Estimates, from a fitted model

For each compound: ML-estimated elastic constant c33 [GPa]; ML-estimated Debye θ [K]
Sr$_{2}$MgCrO$_{6}$ is 232, 500
TaCl$_{2}$ (I4$_{1}$/a, tetragonal) is 56, 200
europium(II) molybdate (I4$_{1}$/amd, tetragonal) is 169, 340
CuMoO$_{3}$ is 221, 410
Sc0.42Ga0.58N is 267, 580
ZrMo$_{2}$Si$_{2}$ is 335, 490
YCo$_{2}$B$_{2}$C is 284, 530
Tb$_{3}$Mn$_{3}$SiB$_{2}$ is 155, 350
BeRu$_{2}$ is 423, 510
Mg$_{0.056}$Hf$_{0.0538}$Re$_{0.0022}$Al$_{0.888}$N is 335, 810
Zr$_{0.97}$O$_{0.03}$ is 157, 270
Ca(NaO)2 is 121, 550
CaNiPd4P2 is 213, 260
DyCrCoPt3O10 is 260, 380
SrIrF$_{6}$ is 98, 260
YLa$_{2}$IO$_{4}$ is 78, 280